ML-r2SCAN meta-GGA gives LiCuP2S6 (Fdd2) a hydrostatic pressure coefficient of the energy gap of -11 meV/GPa.

ML-r2SCAN+U predicts that Cr2GeSeO8 (C2/c) has a hydrostatic pressure coefficient of the energy gap of 14 meV/GPa.

ML-r2SCAN meta-GGA gives C9H10ClNO3S (P-1) a hydrostatic pressure coefficient of the energy gap of -90 meV/GPa.

ML-r2SCAN meta-GGA gives FrK2As (francium potassium arsenide) (P-3m1) a hydrostatic pressure coefficient of the energy gap of 142 meV/GPa.

ML-r2SCAN+rVV10 gives C20H18I4N4Ta2 (P-1) a hydrostatic pressure coefficient of the energy gap of -89 meV/GPa.

ML-r2SCAN meta-GGA predicts that K2Ge2Si2O7 (P1) has a hydrostatic pressure coefficient of the energy gap of -20 meV/GPa.

ML-r2SCAN+U gives Ba4NiTaO8 (barium nickel tantalum oxide) (Cmmm) a hydrostatic pressure coefficient of the energy gap of 8 meV/GPa.

ML-r2SCAN meta-GGA gives ScNbPt2Sn2 intermetallic (R3m) a hydrostatic pressure coefficient of the energy gap of 3 meV/GPa.

ML-r2SCAN+U predicts that CdNiF5 (cadmium nickel fluoride) (C2/c) has a hydrostatic pressure coefficient of the energy gap of 8 meV/GPa.

ML-r2SCAN meta-GGA gives HoMoO4Cl (C2/m) (remark: 4f levels left out) a hydrostatic pressure coefficient of the energy gap of 9 meV/GPa.

ML-r2SCAN meta-GGA gives SrFe2SnO6 (strontium iron tin oxide) (R3) a hydrostatic pressure coefficient of the energy gap of 3 meV/GPa.

ML-r2SCAN meta-GGA gives Li3BiO3 (lithium bismuth oxide) (I4_1) a hydrostatic pressure coefficient of the energy gap of -30 meV/GPa.

ML-r2SCAN meta-GGA predicts that InScMoO6 (indium scandium molybdenum oxide) (P-31c) has a hydrostatic pressure coefficient of the energy gap of 11 meV/GPa.

ML-r2SCAN+U gives CrAsWO6 (P-31c) a hydrostatic pressure coefficient of the energy gap of 1 meV/GPa.

ML-r2SCAN+U predicts that Co2GeMoF11 (Fmmm) has a hydrostatic pressure coefficient of the energy gap of -5 meV/GPa.

ML-r2SCAN+rVV10 gives Sr2BeSb2 (strontium beryllium antimonide) (Cmc2_1) a hydrostatic pressure coefficient of the energy gap of -59 meV/GPa.

ML-r2SCAN+rVV10 gives ZnISeS2 (C2/m) a hydrostatic pressure coefficient of the energy gap of -35 meV/GPa.

ML-r2SCAN+U gives Ta3P(SO4)3 (P-1) a hydrostatic pressure coefficient of the energy gap of 16 meV/GPa.

ML-r2SCAN meta-GGA gives RaCaRu2O8 (radium calcium ruthenium oxide) (P-3m1) a hydrostatic pressure coefficient of the energy gap of -11 meV/GPa.

ML-r2SCAN meta-GGA gives CsAuF4 (cesium gold fluoride) (I4/mcm) a hydrostatic pressure coefficient of the energy gap of -33 meV/GPa.

ML-r2SCAN+rVV10 predicts that NaTlBr4 (sodium thallium bromide) (Cmcm) has a hydrostatic pressure coefficient of the energy gap of -85 meV/GPa.

ML-r2SCAN meta-GGA gives RaIn4Se7 (radium indium selenide) (Pmn2_1) a hydrostatic pressure coefficient of the energy gap of -22 meV/GPa.

ML-r2SCAN meta-GGA predicts that Gd3(BO3)S3 (P-1) has a hydrostatic pressure coefficient of the energy gap of -20 meV/GPa.

ML-r2SCAN+U predicts that ZnCrTi(BrO4)3 (R3c) has a hydrostatic pressure coefficient of the energy gap of -17 meV/GPa.

ML-r2SCAN+U+rVV10 gives ZnMn3Nb2O9 (P3c1) a hydrostatic pressure coefficient of the energy gap of -24 meV/GPa.

ML-r2SCAN meta-GGA predicts that Mo2Te3Se7 (P-1) has a hydrostatic pressure coefficient of the energy gap of -80 meV/GPa.

ML-r2SCAN meta-GGA predicts that Sc3Al3Ga2O12 (scandium aluminum gallium oxide) (P321) has a hydrostatic pressure coefficient of the energy gap of 17 meV/GPa.

ML-r2SCAN meta-GGA predicts that BaSnTeO6 (R3) has a hydrostatic pressure coefficient of the energy gap of 50 meV/GPa.

ML-r2SCAN+U predicts that Fe4OF10 (P2_1) has a hydrostatic pressure coefficient of the energy gap of 3 meV/GPa.

ML-r2SCAN meta-GGA predicts that Ra4TiNi2Ge3O14 (P-42_1m) has a hydrostatic pressure coefficient of the energy gap of 10 meV/GPa.

ML-r2SCAN+rVV10 gives C4H6N2O6 (P-1) a hydrostatic pressure coefficient of the energy gap of -79 meV/GPa.

ML-r2SCAN+rVV10 predicts that Fr2P2S6 (Immm) has a hydrostatic pressure coefficient of the energy gap of -69 meV/GPa.